Al3Nb10LiTe3O18 [Cc, No. 9]; ML-r2SCAN shifted to the HSE06 gap; direct-transition absorption onset at α = 1 × 10⁴ cm⁻¹: 1.51 eV
Tl2Pd2O7 [Fd-3m, No. 227]; ML-r²SCAN; effective longitudinal optical phonon frequency: 34.5 meV
Ba3NbAs3O [Pnma]; ML-r2SCAN+rVV10 shifted to the HSE06 gap; predicted absorption edge offset above E_g: 0.126 eV
Ni12CeB6 [Cmc21, No. 36]; ML-r²SCAN; CIELAB lightness: 79.2